At the ML-r2SCAN+rVV10 level, Tl₂Ba₅F₁₂ [R-3m, No. 166] shows a bulk modulus of 47 GPa.
According to ML-r²SCAN, Sr2NiH4 [Pmmn] has a hole mass of 2.5 m_e.
At the ML-r2SCAN+rVV10 level, Fr₂RbEuCl₆ [I4/mmm, No. 139] shows an estimated band gap of 0.4 eV.
At the ML-r²SCAN level, Sc₃GaP₄ [P-43m, No. 215] (300 K) shows an isotopically pure lattice thermal conductivity of 12 W/(m K).
According to ML-r2SCAN+rVV10 with HSE06 band edges, P4/ncc Sr3SiO5(101) on Fm-3m CsF(110), fit 3 has a valence offset (film less substrate) of 2.7 eV.
At the ML-DD-RSH-CAM level, N on Zn's site in Zn2GaTaN4 [I-4] (remark: further charges may be stable) shows a transition level above valence band (0/-1) of 2.5 eV.
According to ML-r2SCAN+U, Ac₂W₃O₁₂ [C2/c, No. 15] has a shear modulus of 27 GPa.
At the ML-r²SCAN level, a (010) slab of LaNd₂Si₄ [Immm, No. 71] shows a work function of 3.0 eV.